Machine-learning estimates for materials that may not exist

With ML-r2SCAN, we obtain for a (001) slab of RhZn$_{3}$ intermetallic in I4/mmm a work function Φ of 4.04 eV.

Calculations on Ra$_{3}$NpO$_{6}$ (radium neptunium oxide) in C2/m with ML-r2SCAN yield an effective mass of holes of 13.9 m_0.

Calculations on Ir (100)/1L-PdS$_{2}$ with ML-r²SCAN+rVV10 with HSE06 band edges (remark: this method failed a lab check) yield an electron Schottky barrier of 0.75 eV.

Calculations on a (212) slab of Ni$_{6}$AuSi (nickel gold silicide) in P4/mmm with an ML model of the study of adsorption in HSE06+D4 (starting from r²SCAN+rVV10's structures) yield a H adsorption energy (HSE06+D4) of -0.88 eV.

With ML-r²SCAN and r²SCAN+rVV10, we obtain for Cs2AgVTe4 in Fddd an ε$_{inf}$ of 6.40.

Calculations on BaMgGa intermetallic in Pnma with ML-r2SCAN yield an intrinsic resistivity at 300 K of 118 μΩ cm.

With ML-r²SCAN with HSE06 band edges, we obtain for Nb on Zr's site in Ca2ZrO4 in Pbam (in the growth that favours it most) (remark: further charges may be stable) a midgap formation energy of -0.23 eV.

Calculations on Ca2In on Si(111) with ML-r2SCAN yield an interfacial energy per unit area (γ$_{int}$) of 0.11 J m-2.